Estimated by a model fitted to DFT

| Formula | Method | Remark | Ideal work of separation [J/m²] |
|---|---|---|---|
| P63/mmc Ti3AlC2(0001) on Fm-3m Ca(110) | ML-estimated r2SCAN+rVV10 | - | 1.8 |
| trigonal Co2AlSi2(11-20)/tetragonal Ti5Si4(101) stack | ML-estimated r2SCAN+rVV10 | - | 3.2 |
| orthorhombic Rb2Se3(110)/tetragonal cesium azide (100) stack | ML-estimated r2SCAN+rVV10 | - | 0.4 |
| Pnma LaInO3(100) on Pnma LaScO3(100) | ML-estimated r2SCAN+rVV10 | - | 2.8 |
| cubic potassium chloride (100)/orthorhombic Rb2PtS2(001) stack | ML-estimated r2SCAN+rVV10 | - | 0.3 |
| trigonal IrGe4(10-10)/α-Al(100) stack | ML-estimated r2SCAN+rVV10 | - | 2 |
| hexagonal magnesium diboride (0001)/hexagonal niobium diselenide (0001) stack | ML-estimated r2SCAN+rVV10 | - | 1.6 |
| trigonal SrMg2As2(0001)/rhombohedral calcium cyanamide (01-12) stack | ML-estimated r2SCAN+rVV10 | - | 0.9 |
| P-3m1 ZrTe2(0001) on I41/a ZrGeO4(001) | ML-estimated r2SCAN+rVV10 | this method failed a lab check: work of separation | 0.3 |
| tetragonal MnPd(110)/cubic TiIr3(110) stack | ML-estimated r2SCAN+rVV10 | - | 4.2 |
| hexagonal copper(II) sulfide (0001)/hexagonal Ru7B3(0001) stack | ML-estimated r2SCAN+rVV10 | - | 3.2 |
| Pm-3m LaPd3(110) on P21/m Pt6Si5(001) | ML-estimated r2SCAN+rVV10 | - | 3.4 |
| orthorhombic ZrPtGe(001)/C11b TaNi2(110) stack | ML-estimated r2SCAN+rVV10 | - | 4.1 |
| cubic ruthenium aluminide (110)/tin selenide (010) [Cmcm] stack | ML-estimated r2SCAN+rVV10 | this method failed a lab check: work of separation | 1.5 |
| Pnnm CrB4(001) on Fm-3m Pd(100) | ML-estimated r2SCAN+rVV10 | - | 4.5 |
| P42/nmc Nb4O5(100) on P4/mmm MnPt(110) | ML-estimated r2SCAN+rVV10 | - | 3 |